Crystal	Space group	System	Method	IP [eV]
orthorhombic LiCa4CuO8(010) surface	Cmmm, no. 65	from the bulk band edges	ML-DFT (r2SCAN)	4.76
orthorhombic K2CuAs(021) surface	Cmcm, no. 63	from the bulk band edges	ML-hybrid DFT (HSE06)	2.36